Surrogate-model predictions

Q: What does estimated r2SCAN+rVV10 give for cubic NbO(100) deposited on TiSi2(010) [Fddd]?
A: The work of separation is 3.24 J/m².